Crystal; Space group; Case; Theory; Ionization potential [eV]
(010) Ca2Li2SiTe surface; Pmc21; -; ML-DFT (r2SCAN); 2.89
(104) AsCu2S3Tl surface; P-1; -; ML-DFT (r2SCAN); 4.89
YZnZrN3; C2/m; (131) surface; ML-DFT (r2SCAN); 3.85
(110) CdTe2Tl2 surface; P21/c; -; ML-r2SCAN+rVV10; 4.67
Ca2YBiO6; R3; (02-21) surface; ML-DFT (r2SCAN); 4.88
(011) KNbO6Te surface; Imma; -; ML-DFT (r2SCAN); 4.88
BaB4Se7; Pmn21; (120) surface; ML-DFT (r2SCAN); 4.93
(101) Cd4S3Te surface; P-4m2; -; ML-r2SCAN+rVV10; 5.88